Estimates for ideal, clean interfaces

## film of RbN3(001) (I4/mcm) on PbS(110) (Fm-3m)
surrogate r²SCAN+rVV10 results
work of interfacial separation: 0.4 J m⁻²

## P-3m1 NiTe2(0001) on Pnnm CrB4(100)
surrogate r²SCAN+rVV10 results
work of interfacial separation: 2.3 J m⁻²

## film of Cu(111) (Fm-3m) on AgGaS2(110) (I-42d)
surrogate r²SCAN+rVV10 results
remark: this method failed a lab check: work of separation
work of interfacial separation: 1.4 J m⁻²

## film of Nb5Ge3(211) (I4/mcm) on HfSi(001) (Pnma)
surrogate r²SCAN+rVV10 results
work of interfacial separation: 3.7 J m⁻²